Estimates from a network trained on simulations for known or invented materials (not first-principles results):

| formula | method | remark | interlayer separation energy [J/m^2] |
|---|---|---|---|
| bilayer ThSe2I2 | ML-r²SCAN+rVV10 | this method failed a lab check | 0.21 |
| bilayer of BaSnF4 | ML-r²SCAN+rVV10 | this method failed a lab check | 0.32 |
| bilayer of IMoSe4 | ML-r²SCAN+rVV10 | this method failed a lab check | 0.29 |
| bilayer of CrSiS3 | ML-r²SCAN+rVV10 | this method failed a lab check | 0.27 |
| bilayer of Nb2PTe2 | ML-r²SCAN+rVV10 | this method failed a lab check | 0.39 |
| bilayer of Fe(OH)2 | ML-r²SCAN+rVV10 | this method failed a lab check | 0.59 |
| bilayer of TiSe2 | ML-r²SCAN+rVV10 | this method failed a lab check | 0.33 |
| bilayer of MnS2 | ML-r²SCAN+rVV10 | this method failed a lab check | 0.30 |
| bilayer TaTe4I | ML-r²SCAN+rVV10 | this method failed a lab check | 0.29 |
| bilayer of SrHI | ML-r²SCAN+rVV10 | this method failed a lab check | 0.25 |
| bilayer NiI2O6 | ML-r²SCAN+rVV10 | this method failed a lab check | 0.75 |
| bilayer of TaO2I | ML-r²SCAN+rVV10 | this method failed a lab check | 0.28 |